ML estimates for known or invented materials (not first-principles results).

We ran ML-r²SCAN+rVV10 on glassy Ge–Se–S (17 at.% Ge, 4 at.% Se and 79 at.% S) (remark: a learned potential made the glass) and found that its Young's modulus E is 11 GPa.

When glassy PbPOx (Pb:P = 79:21) is calculated with ML-r²SCAN+rVV10 (remark: a learned potential made the glass), the Young's modulus E is 32 GPa.

When glassy LaSiOx (La:Si = 79:21) is calculated with ML-r²SCAN+rVV10 (remark: a learned potential made the glass), the Young's modulus E is 79 GPa.

When glassy Y0.4Zr0.38Ge0.11La0.11Ox is calculated with ML-r²SCAN+rVV10 (remark: a learned potential made the glass), the Young's modulus E is 115 GPa.

We ran ML-r²SCAN+rVV10 on glassy Ga–As–P–Se (3 at.% Ga, 12 at.% As, 29 at.% P and 56 at.% Se) (remark: a learned potential made the glass) and found that its Young's modulus E is 17 GPa.

When amorphous Si52La26Zr22 oxide is calculated with ML-r²SCAN+rVV10 (remark: a learned potential made the glass), the Young's modulus E is 81 GPa.

When glassy Co–B–N (54 at.% Co, 21 at.% B and 25 at.% N) is calculated with ML-r²SCAN (remark: a learned potential made the glass; the modulus is about 15% above a fully relaxed glass's), the Young's modulus E is 173 GPa.

When glassy Fe–Y–Si–B (18 at.% Fe, 18 at.% Y, 54 at.% Si and 10 at.% B) is calculated with ML-r²SCAN (remark: a learned potential made the glass; the modulus is about 15% above a fully relaxed glass's), the Young's modulus E is 119 GPa.

When glassy Ti-La-O-N (cation ratio Ti:La = 71:29, N/(N+O) = 0.32) is calculated with ML-r²SCAN+rVV10 (remark: a learned potential made the glass), the Young's modulus E is 120 GPa.

When amorphous Zr45Si30Ti25 oxynitride with 7% N is calculated with ML-r²SCAN+rVV10 (remark: a learned potential made the glass), the Young's modulus E is 114 GPa.

When amorphous Cu83Hf17 oxynitride with 73% N is calculated with ML-r²SCAN+rVV10 (remark: a learned potential made the glass), the Young's modulus E is 87 GPa.

When glassy Si-B-Zr-O-N (cation ratio Si:B:Zr = 60:27:13, N/(N+O) = 0.19) is calculated with ML-r²SCAN+rVV10 (remark: a learned potential made the glass), the Young's modulus E is 78 GPa.

We ran ML-r²SCAN on a-La–Ca–Zr (41 at.% La, 40 at.% Ca and 19 at.% Zr) (remark: a learned potential made the glass; the modulus is about 15% above a fully relaxed glass's) and found that its Young's modulus E is 24 GPa.

We ran ML-r²SCAN on a-Mo–Ni–W–B (79 at.% Mo, 6 at.% Ni, 6 at.% W and 9 at.% B) (remark: a learned potential made the glass; the modulus is about 15% above a fully relaxed glass's) and found that its Young's modulus E is 185 GPa.

We ran ML-r²SCAN+rVV10 on glassy Al-Ba-Hf-La-O-N (cation ratio Al:Ba:Hf:La = 50:24:18:8, N/(N+O) = 0.45) (remark: a learned potential made the glass) and found that its Young's modulus E is 96 GPa.

We ran ML-r²SCAN+rVV10 on amorphous Hf57Mg27Ti16 oxide (remark: a learned potential made the glass) and found that its Young's modulus E is 140 GPa.

We ran ML-r²SCAN+rVV10 on glassy Hf-Al-Zr-Si-O-N (cation ratio Hf:Al:Zr:Si = 46:46:4:4, N/(N+O) = 0.33) (remark: a learned potential made the glass) and found that its Young's modulus E is 165 GPa.

When glassy Hf0.74Mg0.16Si0.1Ox is calculated with ML-r²SCAN+rVV10 (remark: a learned potential made the glass), the Young's modulus E is 140 GPa.

We ran ML-r²SCAN+rVV10 on amorphous Co47Si46Al7 oxide (remark: a learned potential made the glass) and found that its Young's modulus E is 70 GPa.

We ran ML-r²SCAN+rVV10 on amorphous Al65La29Si6 oxide (remark: a learned potential made the glass) and found that its Young's modulus E is 105 GPa.

We ran ML-r²SCAN on amorphous Co72P25Sn3 (remark: a learned potential made the glass; the modulus is about 15% above a fully relaxed glass's) and found that its Young's modulus E is 165 GPa.

When amorphous Sn76Zn17Te7 oxide is calculated with ML-r²SCAN+rVV10 (remark: a learned potential made the glass), the Young's modulus E is 118 GPa.

We ran ML-r²SCAN+rVV10 on glassy Si0.73Mg0.18Te0.09Ox (remark: a learned potential made the glass) and found that its Young's modulus E is 66 GPa.

We ran ML-r²SCAN+rVV10 on amorphous Ge32Sb7Te45Se16 (remark: a learned potential made the glass) and found that its Young's modulus E is 22 GPa.

We ran ML-r²SCAN+rVV10 on glassy Si0.54B0.2Ca0.15Zn0.11Ox (remark: a learned potential made the glass) and found that its Young's modulus E is 57 GPa.

We ran ML-r²SCAN+rVV10 on glassy BTiOx (B:Ti = 85:15) (remark: a learned potential made the glass) and found that its Young's modulus E is 39 GPa.

We ran ML-r²SCAN+rVV10 on glassy Bi–Si (44 at.% Bi and 56 at.% Si) (remark: a learned potential made the glass) and found that its Young's modulus E is 46 GPa.

When amorphous W67Sr33 oxide is calculated with ML-r²SCAN+rVV10 (remark: a learned potential made the glass), the Young's modulus E is 38 GPa.

We ran ML-r²SCAN+rVV10 on amorphous Sn73Lu18Mo9 oxide (remark: a learned potential made the glass) and found that its Young's modulus E is 118 GPa.

When amorphous In86W14 at 2.289 g/cm³ is calculated with ML-r²SCAN+rVV10 (remark: a learned potential made the glass), the Young's modulus E is 61 GPa.

We ran ML-r²SCAN+rVV10 on amorphous La oxynitride with 48% N (remark: a learned potential made the glass) and found that its Young's modulus E is 63 GPa.

We ran ML-r²SCAN+rVV10 on glassy hafnium zirconium silicon oxide (Zr/(Hf+Zr+Si) = 0.26, Si/(Hf+Zr+Si) = 0.22) (remark: a learned potential made the glass) and found that its Young's modulus E is 124 GPa.